# Properties predicted by machine learning (not calculations)

Compound, Space group, Theory, Highest phonon frequency ω_max [cm⁻¹]
Sm3CuSiS7, P63, ML-r2SCAN, 568
RbAlF4, "P2_1/m, #11", ML-r2SCAN, 737
SrCa8Co7Si21, "P-3m1, #164", ML-r2SCAN, 438
PtP2Se6, "I-43m, #217", ML-r2SCAN+rVV10, 480
ordered La2Hf0.5Zr0.5MnSe6, "R3, #146", ML-r2SCAN, 243
CaRu(AsO4)2, "P-3, #147", ML-r2SCAN, 933
LaCoAl, "Pnma, #62", ML-r2SCAN, 300
Ba2MnSe2Br2, C2/m, ML-r2SCAN+rVV10, 237
Be3Mn4Si3O12S, "Pc, #7", ML-r2SCAN+U, 1058
ordered La2ZrSe3.75S1.25, "Pnma, #62", ML-r2SCAN, 323
Sr4Zr4Sc2O15, C2/m, ML-r2SCAN, 796
ZnIn2Se4, I-4, ML-r2SCAN, 237